Estimates, from a fitted model

Columns: ML-estimated E_g [electron volts]; ML-estimated T_m [K]; ML-estimated bulk modulus [GPa]; ML-estimated energy of formation [eV/atom]
Cs2HoCl5: 6.86, 1054, 15.9, -2.5
GaSi0.99Sn0.01S: 1.91, 1220, 37.2, -0.68
PSnSbSe<sub>2</sub>S<sub>2</sub>: 1.54, 782, 24.4, -0.31
MnCoGa2S0.25O5.75: 3.02, 1523, 135, -2.0
Mn<sub>0.08</sub>TePb<sub>0.92</sub>: 0.40, 1143, 40.2, -0.36
Bi2S0.6O2.4: 1.94, 1104, 42.5, -1.1
Li4PbCl6: 4.62, 755, 26.5, -1.8
TlRbS: 1.93, 842, 17.1, -0.8
K<sub>4</sub>BaAs<sub>2</sub> [R-3m]: 1.02, 1042, 18.5, -0.68
SrRbI<sub>3</sub>: 4.91, 840, 13.5, -1.9
LaTeSeBiO: 0.25, 1399, 53, -1.7
Bi<sub>2</sub>Te<sub>0.56</sub>Se<sub>2.44</sub>: 0.28, 958, 41.9, -0.27
RbHgSiSe<sub>3</sub>: 2.23, 839, 20.8, -0.77
NaLaSe<sub>4</sub>O<sub>10</sub> [P4<sub>2</sub>/nbc]: 4.53, 897, 35.6, -1.6
K2MgMo2O10H3.85Cl0.15: 4.22, 870, 30.3, -1.9
Fe<sub>0.93</sub>Ni<sub>0.07</sub>Se: 0.80, 1176, 37.0, -0.37
CaPbN2: 1.31, 1417, 106, -0.31
Ba5Ti4WO16: 3.39, 1838, 129, -3.3
NaCdP<sub>3</sub>O<sub>9</sub> [P2<sub>1</sub>2<sub>1</sub>2<sub>1</sub>]: 5.95, 1143, 54, -2.3
BaTb<sub>2</sub>SiSe<sub>6</sub>: 2.16, 1544, 48.1, -1.7
Ru<sub>0.4</sub>Fe<sub>0.6</sub>P<sub>4</sub>: 0.30, 1435, 137, -0.43
BrCl<sub>3</sub>Er<sub>4</sub>O<sub>4</sub>: 5.78, 1707, 51, -3.4
MgSnP<sub>2</sub>: 1.92, 1190, 63, -0.42
GdTlSe<sub>2</sub>: 1.61, 1531, 40.6, -1.5